Surrogate-model predictions

We ran ML-r²SCAN+rVV10 on Ta2O5(111) (C2/c) with a CuI(11-20) (P63mc) overlayer and found that its ideal work of separation (W_sep) is 0.37 J m⁻².

When HfB2(10-11) (P6/mmm) with a K(110) (Im-3m) overlayer is calculated with ML-r²SCAN+rVV10, the ideal work of separation (W_sep) is 1.03 J m⁻².

When Y4C5(010) (Pbam) with a Ra(110) (Im-3m) overlayer is calculated with ML-r²SCAN+rVV10, the ideal work of separation (W_sep) is 1.32 J m⁻².

When MgGeAs2(110) (I-42d) with a TiSe(10-10) (P63/mmc) overlayer is calculated with ML-r²SCAN+rVV10 (remark: this method failed a lab check: work of separation), the ideal work of separation (W_sep) is 0.94 J m⁻².

We ran ML-r²SCAN+rVV10 on CuBS2(101) (I-42d) with a Co2MnGa(100) (Fm-3m) overlayer (remark: this method failed a lab check: work of separation) and found that its ideal work of separation (W_sep) is 2.33 J m⁻².

We ran ML-r²SCAN+rVV10 on Fm-3m Pt(100) on P63/m LaBr3(11-20) (remark: this method failed a lab check: work of separation) and found that its ideal work of separation (W_sep) is 0.75 J m⁻².

We ran ML-r²SCAN+rVV10 on Al(100) (Fm-3m) with a Pd20Te7(11-20) (R-3) overlayer and found that its ideal work of separation (W_sep) is 3.16 J m⁻².

We ran ML-r²SCAN+rVV10 on the B-terminated HfB2(0001)/Zr(0001) interface (remark: this method has passed no lab check, and failed one on pairs that react) and found that its separation work is 7.8 J m⁻².

When Fm-3m Co2MnGe(110) on Pm-3m Ti3InN(111) is calculated with ML-r²SCAN+rVV10, the ideal work of separation (W_sep) is 4.06 J m⁻².

When Nb5Ge3(110) (I4/mcm) with a Cr3Si(110) (Pm-3n) overlayer is calculated with ML-r²SCAN+rVV10, the ideal work of separation (W_sep) is 5.28 J m⁻².

We ran ML-r²SCAN+rVV10 on Ba4Ta2O9(0001) (P63/m) with a Mg2GeO4(111) (Fd-3m) overlayer and found that its ideal work of separation (W_sep) is 1.65 J m⁻².

We ran ML-r²SCAN+rVV10 on P42/mnm IrO2(110) on C2/m Nb6C5(021) and found that its ideal work of separation (W_sep) is 3.16 J m⁻².

We ran ML-r²SCAN+rVV10 on the V-terminated V2AlC(0001)/Ti(0001) interface (remark: this method has passed no lab check, and failed one on pairs that react) and found that its separation work is 5 J m⁻².

We ran ML-r²SCAN+rVV10 on Zr9S2(101) (I41/amd) with a Re(0001) (P63/mmc) overlayer and found that its ideal work of separation (W_sep) is 4.05 J m⁻².

We ran ML-r²SCAN+rVV10 on Cs2PtC2(10-10) (P-3m1) with a ZrGe(010) (Pnma) overlayer (remark: this method failed a lab check: work of separation) and found that its ideal work of separation (W_sep) is 0.53 J m⁻².

When Ir3Si(110) (I4/mcm) with a FePt(001) (P4/mmm) overlayer is calculated with ML-r²SCAN+rVV10, the ideal work of separation (W_sep) is 6.39 J m⁻².